Surrogate-model predictions

When a tetragonal FePt(001)/orthorhombic KNbO<sub>3</sub>(100) junction is calculated with estimated r²SCAN+rVV10 (remark: this method failed a lab check: work of separation), the work of separation is 0.1 J/m².
We ran estimated r²SCAN+rVV10 on Cmcm ZrSi(001) on Pm-3m YMg(110) and found that its work of separation is 2.1 J/m².
We ran estimated r²SCAN+rVV10 on a rhombohedral PdCoO<sub>2</sub>(0001)/SiO<sub>2</sub>(100) (I-42d) junction (remark: this method failed a lab check: work of separation) and found that its work of separation is 2.61 J/m².
We ran estimated r²SCAN+rVV10 on a cubic Rh<sub>2</sub>P(100)/hexagonal Ru(0001) junction and found that its work of separation is 4.92 J/m².
When a cubic CdF<sub>2</sub>(111)/rhombohedral InF<sub>3</sub>(0001) junction is calculated with estimated r²SCAN+rVV10, the work of separation is 0.51 J/m².
We ran estimated r²SCAN+rVV10 on a cubic NbIr<sub>3</sub>(100)/tetragonal CaGeN<sub>2</sub>(001) junction (remark: this method failed a lab check: work of separation) and found that its work of separation is 3.76 J/m².
When a cubic Au(100)/hexagonal Ru(10-10) junction is calculated with estimated r²SCAN+rVV10, the work of separation is 3.33 J/m².
We ran estimated r²SCAN+rVV10 on a cubic LaP(100)/hexagonal AlN(10-10) junction and found that its work of separation is 1.08 J/m².
When Fm-3m YSe(100) on I4/mmm Sr2TiO4(001) is calculated with estimated r²SCAN+rVV10 (remark: this method failed a lab check: work of separation), the work of separation is 1.45 J/m².
We ran estimated r²SCAN+rVV10 on I41md TaAs(001) on Cmcm DyCl3(001) (remark: this method failed a lab check: work of separation) and found that its work of separation is 0.64 J/m².
We ran estimated r²SCAN+rVV10 on a trigonal Sc<sub>2</sub>C(10-10)/cubic GaSb(111)A junction (remark: this method failed a lab check: work of separation) and found that its work of separation is 2.11 J/m².
We ran estimated r²SCAN+rVV10 on a tetragonal PdHg(110)/cubic PbF<sub>2</sub>(111) junction (remark: this method failed a lab check: work of separation) and found that its work of separation is 0.45 J/m².